Ge0.18As0.49Sb0.33 glass was studied in ML-r2SCAN+rVV10 (remark: a learned potential made the glass), where its density equals 5.5 g/cm3.
Within ML-r2SCAN, CeNbF6 (Cmmm) is found to have a formation energy from the elements of -3.7 eV per atom.